Machine-learning estimates, not calculations

{"compound": "hexagonal lanthanum(III) oxide", "space_group": "P-3m1", "system": "vanadium interstitial paired with a carbon-for-lanthanum substitution", "method": "estimated hybrid DFT (HSE06)", "remark": "shallow levels aren't counted", "(4-/3-) transition level above the valence band [eV]": 4.42}
{"compound": "gallium(III) nitride", "system": "strontium-sulfur pair (SrGa–SN)", "method": "ML-predicted hybrid DFT (HSE06)", "Eb for S_N^• + Sr_Ga^× ⇌ (S_N-Sr_Ga)^• (positive means attraction) [eV]": 0.14}
{"compound": "gallium(III) arsenide", "system": "silicon-indium pair (SiAs–InGa)", "method": "ML-hybrid DFT (HSE06)", "Eb for In_Ga^× + Si_As′ ⇌ (In_Ga-Si_As)′ (positive means attraction) [eV]": -0.04}
{"compound": "4H-carborundum", "space_group": "P63mc", "system": "rhenium-oxygen pair (ReSi–OC)", "method": "surrogate hybrid DFT (HSE06)", "Eb for O_C^•• + Re_Si^• ⇌ (O_C-Re_Si)^••• (positive means attraction) [eV]": -0.53}
{"compound": "diamond-cubic Ge", "space_group": "Fd-3m", "system": "Ba on Ge's site next to N on Ge's site", "method": "ML-hybrid DFT (HSE06)", "Eb for Ba_Ge^× + N_Ge^× ⇌ (Ba_Ge-N_Ge)^× (positive means attraction) [eV]": 2.29}
{"compound": "alpha-quartz germanium oxide", "space_group": "P3121", "system": "sodium-aluminum pair (NaGe–AlGe)", "method": "ML-estimated hybrid DFT (HSE06)", "remark": "shallow levels aren't counted", "(+/2+) double donor level above the valence band [eV]": 0.42}
{"compound": "cadmium(II) telluride", "system": "antimony-chlorine pair (SbCd–ClTe)", "method": "surrogate hybrid DFT (HSE06)", "Eb for Fermi energy at the conduction band edge (positive means attraction) [eV]": 0.38}
{"compound": "α-Al2O3", "space_group": "R-3c", "system": "Hf on Al's site next to interstitial Li", "method": "ML-predicted hybrid DFT (HSE06)", "remark": "shallow levels aren't counted", "(0/+) donor level above the valence band [eV]": 6.17}
{"compound": "cubic Y2O3", "space_group": "Ia-3", "system": "Mn on Y's site next to Zr on Y's site", "method": "ML-predicted hybrid DFT (HSE06)", "Eb for Mn_Y′ + Zr_Y^× ⇌ (Mn_Y-Zr_Y)′ (positive means attraction) [eV]": 0.57}
{"compound": "cuprite (dicopper oxide)", "system": "nickel-silicon pair (Ni_i–Si_Cu)", "method": "ML-estimated hybrid DFT (HSE06)", "Eb for Fermi energy at the conduction band edge (positive means attraction) [eV]": 0.68}
{"compound": "β-gallia", "space_group": "C2/m", "system": "nitrogen-lithium pair (N_i–Li_Ga)", "method": "estimated hybrid DFT (HSE06)", "remark": "shallow levels aren't counted", "(2+/3+) triple donor level above the valence band [eV]": 0.78}
{"compound": "hafnium dioxide", "space_group": "Pca21", "system": "sulfur-arsenic pair (SO–AsHf)", "method": "ML-predicted hybrid DFT (HSE06)", "Eb for neutral pair from neutral constituents (positive means attraction) [eV]": 1.19}